We used a machine-learned model to estimate what the named method would give for every value below; these are not calculations or measurements. Some random noise has been added.

Our surrogate HSE06 estimate of the neutral-pair binding energy (positive when the pair is more stable than its separate neutral parts) for the Co interstitial next to the Ta_Si substitutional defect in SiGe, ordered as zinc blende (the real alloy is random) is 1.56 eV.
Within surrogate r2SCAN, the film-substrate work of separation (including relaxation, with the impurity remaining on the surface where it is more stable) for an overlayer of Rh(111) on α-silicon nitride-type Si3N4(0001) with F at 0.44 monolayer coverage at the buried interface (remark: not checked against measurements) comes to about 1.0 J/m².
For the nearest-neighbour pair of the Sb_Si substitutional defect and Au occupying one Ge site in SiGe, ordered as zinc blende (the real alloy is random), surrogate HSE06 gives the neutral binding energy (referenced to the two isolated neutral defects, positive if pairing is favoured) as about 1.28 eV.
The value we adopt for the surrogate r2SCAN separation energy per unit area (after relaxation, impurity kept on the side that minimizes the energy) of Mo(110) in contact with NaCl(110) (rock salt structure) across an interface containing 6.1e14 F atoms per square centimetre (remark: not checked against measurements) is about 0.5 J/m².
We consider a pair of adjacent defects in bulk 2H-WS2 comprising an extra Li atom between lattice sites and Si occupying one W site, for which the surrogate HSE06 pair binding energy (neutral charge states, negative if unbound) is 1.28 eV.
Turning to the first-neighbour pair formed by the Mn_i defect and the Cl_O substitutional defect in Ga2O3, the surrogate HSE06 binding energy (neutral pair relative to its separate neutral parts, positive if bound) amounts to -1.0 eV.
The short answer is that the surrogate r2SCAN+rVV10 work of separation (relaxed separated slabs minus the joined interface, per unit area, with the impurity on its preferred side) for Ni(111) deposited over B impurities at 4.7e14 cm⁻² on Ga2O3(0001) (corundum structure) (remark: this method failed a lab check: a work of adhesion's change between two substrates) is 3.0 J/m².
As for the O interstitial and H at a site normally held by O on neighbouring sites in zircon, ZrSiO4, the complex binding energy (sum of the two neutral formation energies minus that of the neutral pair) with surrogate HSE06 comes out at about 4.53 eV.
We consider the 1NN complex of the Mn interstitial with a single Te atom replacing Ge in Ge (remark: all defects neutral), for which the surrogate HSE06 defect-defect binding energy is 0.8 eV.
[surrogate HSE06] The pair dissociation energy (energy needed to split the neutral pair into isolated neutral defects) for the nearest-neighbour pair of Zr at an interstitial site and an interstitial Au atom in zinc-blende GaP is about 2.2 eV.
Note on a single Pd atom replacing Si next to the V_Si defect in SiC (F-43m): pair stabilization energy (energy saved by combining two neutral defects into a neutral complex) with surrogate HSE06 is about 1.19 eV.
Using surrogate HSE06, we find that the pair stabilization energy (energy saved by combining two neutral defects into a neutral complex) for interstitial F with one Be atom in place of a host Ge atom as its nearest neighbour in SiGe, ordered as zinc blende (the real alloy is random) is 1.8 eV.
